Machine-learning estimates, not calculations

ML-estimated r2SCAN+rVV10 run on rutile-type IrO2(101)/face-centered cubic Pt(110) interface finished: work per unit area to separate the interface into two free surfaces = 2.5 J/m^2
ML-estimated r2SCAN+rVV10 run on tetragonal Nb3Si2(110)/cubic PtAl(110) interface finished: work per unit area to separate the interface into two free surfaces = 4.3 J/m^2
ML-estimated r2SCAN+rVV10 run on orthorhombic MoP2(111)/rutile-type IrO2(101) interface finished: work per unit area to separate the interface into two free surfaces = 2.8 J/m^2
ML-estimated r2SCAN+rVV10 run on Im-3m Nb(110) on Immm RbO(013) (remark: this method failed a lab check: work of separation) finished: work per unit area to separate the interface into two free surfaces = 0.3 J/m^2
ML-estimated r2SCAN+rVV10 run on C2/m TaAs2(10-1) on P-3m1 SiTe2(0001) finished: work per unit area to separate the interface into two free surfaces = 0.3 J/m^2
ML-estimated r2SCAN+rVV10 run on tetragonal Pd4S(110)/monoclinic MoO2(10-1) interface finished: work per unit area to separate the interface into two free surfaces = 1.5 J/m^2
ML-estimated r2SCAN+rVV10 run on Im-3m W(110) on P-4m2 CdZnTe2(100) [zincblende (110)] (remark: this method failed a lab check: work of separation) finished: work per unit area to separate the interface into two free surfaces = 1.9 J/m^2
ML-estimated r2SCAN+rVV10 run on P-4m2 Ga2AsP(001) [zincblende (100)] on I-4 ZnIn2Se4(100) finished: work per unit area to separate the interface into two free surfaces = 0.6 J/m^2
ML-estimated r2SCAN+rVV10 run on tetragonal SrNb4O6(001)/rutile-type CoF2(100) interface (remark: this method failed a lab check: work of separation) finished: work per unit area to separate the interface into two free surfaces = 1.4 J/m^2
ML-estimated r2SCAN+rVV10 run on TaN(10-10) (P-6m2)/high-temperature BaGeO3(001) interface (remark: this method failed a lab check: work of separation) finished: work per unit area to separate the interface into two free surfaces = 0.9 J/m^2
ML-estimated r2SCAN+rVV10 run on P6/mmm YSi2(10-10) on P21212 Pd7Se4(010) finished: work per unit area to separate the interface into two free surfaces = 2.8 J/m^2
ML-estimated r2SCAN+rVV10 run on Ba(110) bonded to HfO2(−111) (baddeleyite type) (remark: this method failed a lab check: a work of adhesion's change between two substrates) finished: reversible work per unit area to separate the interface into two free surfaces = 0.9 J/m^2
ML-estimated r2SCAN+rVV10 run on MAX-phase V2GaC(10-10)/tetragonal Sn(100) interface finished: work per unit area to separate the interface into two free surfaces = 1.5 J/m^2
ML-estimated r2SCAN+rVV10 run on body-centered cubic Li(110)/orthorhombic CaAg(010) interface finished: work per unit area to separate the interface into two free surfaces = 1 J/m^2
ML-estimated r2SCAN+rVV10 run on I4/mcm Cr5B3(101) on Fm-3m Co2MnGa(100) finished: work per unit area to separate the interface into two free surfaces = 5.7 J/m^2
ML-estimated r2SCAN+rVV10 run on trigonal Ti3O(10-11)/hexagonal Ta2GaC(0001) interface finished: work per unit area to separate the interface into two free surfaces = 4.3 J/m^2
ML-estimated r2SCAN+rVV10 run on cubic FeRh(110)/rhombohedral BiI3(01-12) interface (remark: this method failed a lab check: work of separation) finished: work per unit area to separate the interface into two free surfaces = 1.2 J/m^2
ML-estimated r2SCAN+rVV10 run on monoclinic Pt5Se4(001)/rhombohedral AlF3(10-14) interface (remark: this method failed a lab check: work of separation) finished: work per unit area to separate the interface into two free surfaces = 0.5 J/m^2
ML-estimated r2SCAN+rVV10 run on cubic LuMg(100)/hexagonal close-packed Lu(10-10) interface finished: work per unit area to separate the interface into two free surfaces = 2.3 J/m^2
ML-estimated r2SCAN+rVV10 run on P63/mmc Mg(10-10) on Cmcm YSi(001) finished: work per unit area to separate the interface into two free surfaces = 1.6 J/m^2
ML-estimated r2SCAN+rVV10 run on hexagonal NdGa2(10-12)/cubic TaN(100) interface finished: work per unit area to separate the interface into two free surfaces = 1.9 J/m^2
ML-estimated r2SCAN+rVV10 run on tetragonal TiGa3(112)/hexagonal NiSb(10-10) interface finished: work per unit area to separate the interface into two free surfaces = 1.6 J/m^2
ML-estimated r2SCAN+rVV10 run on α-Ti3AlC2(0001)/orthorhombic MoP2(010) interface finished: work per unit area to separate the interface into two free surfaces = 3.5 J/m^2
ML-estimated r2SCAN+rVV10 run on NaCl-type ThP(100)/tetragonal Mo2B(211) interface finished: work per unit area to separate the interface into two free surfaces = 2.9 J/m^2
ML-estimated r2SCAN+rVV10 run on Pm-3m HoTl(100) on Pm-3m LaMg(100) finished: work per unit area to separate the interface into two free surfaces = 2 J/m^2
ML-estimated r2SCAN+rVV10 run on tetragonal ZrH2(112)/β-Mn-type Mo3Al2C(100) interface finished: work per unit area to separate the interface into two free surfaces = 3.2 J/m^2
ML-estimated r2SCAN+rVV10 run on tetragonal Ba2ZrO4(001)/tetragonal Ba4Sb2O(001) interface finished: work per unit area to separate the interface into two free surfaces = 0.6 J/m^2
ML-estimated r2SCAN+rVV10 run on tetragonal Zr2Ni(101)/cubic ZrRu(111) interface finished: work per unit area to separate the interface into two free surfaces = 4.6 J/m^2
ML-estimated r2SCAN+rVV10 run on rhombohedral CdCN2(01-12)/monoclinic HfZrO4(001) [ferroelectric hafnia (100)] interface finished: work per unit area to separate the interface into two free surfaces = 1 J/m^2
ML-estimated r2SCAN+rVV10 run on NaCl-type TbN(100)/cubic GaP(100) interface finished: work per unit area to separate the interface into two free surfaces = 1.3 J/m^2
ML-estimated r2SCAN+rVV10 run on tetragonal W2B(101)/hexagonal Nb2GaC(0001) interface finished: work per unit area to separate the interface into two free surfaces = 5.6 J/m^2
ML-estimated r2SCAN+rVV10 run on rhombohedral SrZrN2(10-14)/cubic BeS(110) interface finished: work per unit area to separate the interface into two free surfaces = 1 J/m^2